ML-r²SCAN+U gives Y3V2Cr14Cu9O43 [Cc] a bulk elastic modulus of 196 GPa.
ML-r2SCAN meta-GGA gives crystalline TaAlN2 on amorphous HfO2 with 2 O/nm² between them (remark: a learned potential made the glass; this method failed a lab check) a Φ_m,eff of 4.2 eV.
ML-r2SCAN meta-GGA predicts that triclinic La5Y11O24 [P1] has a modulus of rigidity of 57 GPa.
ML-HSE06+SOC gives MgS1−xTex (x = 0.625)/AlxGa1−xSb (x = 0.375), coherently strained to (001)-oriented GaSb (remark: this method failed a lab check) a CBM of Al0.375Ga0.625Sb relative to MgS0.375Te0.625 of -0.2 eV.
ML-r²SCAN with HSE06 band edges gives a substitutional As impurity at the Se site (AsSe) in cubic BiRhSe [P2_13] (remark: further charges may be stable) a (-/0) charge transition level above the VBM of 0.0 eV.
ML-r²SCAN+rVV10 predicts that PtGe2Br6 [P-3m1] has a CBM effective mass of 0.8 m_0.
ML-r²SCAN+rVV10 with HSE06 band edges predicts that TiCoSb(100) [F-43m] grown on SrAu2O4(110) [I4_1/a] has a VBM of TiCoSb relative to SrAu2O4 of 1.3 eV.
ML-r²SCAN+rVV10 predicts that amorphous La0.66Hf0.27Te0.04Ta0.03O1.685 (remark: a learned potential made the glass) has a formation energy relative to the pure elements of -3.6 eV atom⁻¹.
ML-r2SCAN meta-GGA predicts that Ni alloyed with Zn (T = 600 K) has a free energy of grain boundary segregation of -0.2 eV.
ML-r²SCAN+rVV10 predicts that tetragonal holmium dititanate (Ho2Ti2O7) [I-4] has a CBM effective mass of 3 m_0.
an ML model of the study of a defect (r²SCAN, against HSE06's band edges) predicts that interstitial H in Ga2SiSe [I-42d] (remark: further charges may be stable) has an E_form (mid-gap Fermi level, growth conditions favoring the defect) of 1.6 eV.
an ML model of the study of a defect (r²SCAN+rVV10, against HSE06's band edges) gives interstitial Cu in SrTa2Sb2O9 [R32] (remark: further charges may be stable) an E_form (mid-gap Fermi level, growth conditions favoring the defect) of 0.9 eV.
ML-r²SCAN+rVV10 with HSE06 band edges predicts that a substitutional As impurity at the Se site (AsSe) in orthorhombic BH3Se [Pmc2_1] (remark: further charges may be stable) has a (-/0) charge transition level above the VBM of 2.6 eV.
ML-r²SCAN+rVV10 predicts that monoclinic HgY2Te3I2 [C2] has a modulus of rigidity of 11 GPa.
ML-r²SCAN+rVV10 gives amorphous Ge21Se65Te14 (remark: a learned potential made the glass) a formation energy relative to the pure elements of -0.1 eV atom⁻¹.
ML-r2SCAN meta-GGA gives ScReSn4 [I4/mcm] a predicted VBM–CBM gap of 0.0 eV.
ML-r2SCAN meta-GGA predicts that the (010) surface of orthorhombic LaBa2Ru [Cmcm] has a work function of 2.3 eV.
ML-r2SCAN meta-GGA predicts that rhombohedral Mo3OTe3 [R-3] has a modulus of rigidity of 18 GPa.
ML-r2SCAN meta-GGA predicts that triclinic AgZnAlO3 [P1] has an average lattice thermal conductivity κ_L at 300 K without isotope scattering (Boltzmann transport equation, r2SCAN) of 2.8 W/m-K.
ML-r²SCAN+rVV10 with HSE06 band edges predicts that Ir(001) on LiYF4(101) (scheelite structure) has an n-type Schottky barrier height of 4.9 eV.
ML-r²SCAN+rVV10 predicts that GaAs(110) [F-43m] with a TiAl(110) [P4/mmm] overlayer (remark: this method failed a lab check) has an ideal work of separation (W_sep) of 1.7 J/m².
ML-r2SCAN meta-GGA gives LuYO3 [R-3c] (remark: without LO-TO splitting) a highest phonon wavenumber at q = 0 (without LO–TO splitting) of 652 cm-1.
ML-r2SCAN meta-GGA predicts that trigonal ScZrZn2Ga2 [P-3m1] has a formation energy of -0.6 eV atom⁻¹.
ML-r²SCAN+rVV10 gives Ce(001) on YAlO3(100) (orthorhombic perovskite structure) (remark: this method failed a lab check) a separation work of 1.7 J/m².